Estimates, from a fitted model

# ML-estimated atomic volume [Å³]; ML-estimated Debye temperature [K]; ML-estimated melting point T_m [kelvins]
BaNdZn2O5, 13.9, 377, 1744
Ag2GeO3, 14.3, 231, 1026
Ag3DyAs2S8, 22, 204, 910
YbRhIn4.9Mg0.1, 22, 223, 1224
NaSmAs2H4CO7, 12.2, 321, 799
Nd2CoMoH8N2O4 (P21/c), 9.7, 367, 940
Cs3GdSe3O12, 19.2, 213, 999
B6Se2AsH4O, 14.3, 250, 647
Dy9Nb5O5, 19.2, 253, 1727
Al6Pt intermetallic, 16.5, 413, 1219
lithium cerium silicide Li2Ce5Si7, 22, 329, 1668
RbAs2H5O8 (#2), 12.4, 283, 619
Ba4Li2B12O23, 11.8, 365, 1216
Re6Mn2PbO20, 12.7, 377, 1393
C7H6F2BrN, 11.6, 217, 432
magnesium silver tin selenide MgAg2SnSe4, 27, 179, 1119
Ba0.55Sr0.45V2TeO8 (P-1), 14.8, 306, 1150
Hg3B2Se6, 24, 139, 734
SmSbVGeO6, 12.9, 418, 1643
sodium magnesium chromium chloride NaMgCrCl6, 23, 251, 866
Zn4H2Se6S2O23, 12.9, 309, 804
Ba6Sc6Si3PbO22, 14.3, 416, 1875
ZnH12Se2O12, 9.9, 316, 478
sodium strontium tantalum oxide Na3Sr2TaO6, 13.9, 401, 1864